A fitted model's guesses for known or invented materials (not calculations):

Hf2ZrTaGa4Ir8 (P-1) | ML-r²SCAN | imaginary part of the interband dielectric function at 0.5 eV: 29.6
Sc2Ta2ZnCoCu3 (I4mm) | ML-r²SCAN | elastic stiffness constant C44: 68.5 GPa